Calculated results with some random noise added

At the approximate hybrid DFT (HSE06) level, the (Sn(C) + V(C)) complex in diamond (carbon) shows a (2-/1-) double acceptor level above the valence band of 3.74 eV. According to approximate hybrid DFT (HSE06), the (Ge(Si) + S(C)) complex in 4H-silicon carbide has a (0/1+) donor level above the valence band of 2.69 eV.